Estimates for ideal, clean interfaces

{"compound": "R-3m RbDyO2(10-11) on P21/c LaVO4(010)", "method": "surrogate r2SCAN+rVV10", "work of separation [J m⁻²]": 1.1}
{"compound": "P63/mmc Ti2GaC(0001) on R-3c NdAlO3(10-14)", "method": "surrogate r2SCAN+rVV10", "remark": "this method failed a lab check: work of separation", "work of separation [J m⁻²]": 2.8}
{"compound": "NbAu₂(101̄0) with a Ru(0001) overlayer", "method": "surrogate r2SCAN+rVV10", "work of separation [J m⁻²]": 5.4}
{"compound": "ScCl₃(0001) with a CdTe(110) overlayer", "method": "surrogate r2SCAN+rVV10", "work of separation [J m⁻²]": 0.1}
{"compound": "BaSiO₃(001) with a PtGe(011) overlayer", "method": "surrogate r2SCAN+rVV10", "remark": "this method failed a lab check: work of separation", "work of separation [J m⁻²]": 1}
{"compound": "SrPd₅(101̄0) with a PdGe(111) overlayer", "method": "surrogate r2SCAN+rVV10", "work of separation [J m⁻²]": 3.5}
{"compound": "Zr₃O(0001) with a MoN(112̄0) overlayer", "method": "surrogate r2SCAN+rVV10", "work of separation [J m⁻²]": 4.7}
{"compound": "NiGe(101) with a BaPd(111) overlayer", "method": "surrogate r2SCAN+rVV10", "work of separation [J m⁻²]": 2.1}